Machine-learning estimates, not calculations

Within ML-estimated r²SCAN+rVV10, the HfIr3(100) [Pm-3m]/ThTe(100) [Pm-3m] interface is found to have a work per unit area to separate the interface into two free surfaces of 6.31 J m-2.
the Ho(10-11) [P6_3/mmc]/Li3P(0001) [P6_3/mmc] interface was studied in ML-estimated r²SCAN+rVV10 (remark: this method failed a lab check: work of separation), where its work per unit area to separate the interface into two free surfaces equals 1.16 J m-2.
Within ML-estimated r²SCAN+rVV10, the W(111) [Im-3m]/Ta(100) [Im-3m] interface is found to have a work per unit area to separate the interface into two free surfaces of 5.38 J m-2.
Within ML-estimated r²SCAN+rVV10, the ScNi2(110) [Fd-3m]/Ti5Si4(001) [P4_12_12] interface is found to have a work per unit area to separate the interface into two free surfaces of 4.17 J m-2.
the AlInN2(010) [Pmc2_1] [wurtzite (10-10)]/Sr3Ti2O7(001) [I4/mmm] interface was studied in ML-estimated r²SCAN+rVV10, where its work per unit area to separate the interface into two free surfaces equals 1.01 J m-2.
the MgS(100) [Fm-3m]/MnTe(10-12) [P6_3/mmc] interface was studied in ML-estimated r²SCAN+rVV10, where its work per unit area to separate the interface into two free surfaces equals 0.36 J m-2.
the Sr3SiO(010) [Pnma]/Sr4P2O(001) [I4/mmm] interface was studied in ML-estimated r²SCAN+rVV10, where its work per unit area to separate the interface into two free surfaces equals 1.13 J m-2.
Within ML-estimated r²SCAN+rVV10, the TiTe2(0001) [P-3m1]/LaRhO3(110) [Pnma] interface (remark: this method failed a lab check: work of separation) is found to have a work per unit area to separate the interface into two free surfaces of 0.72 J m-2.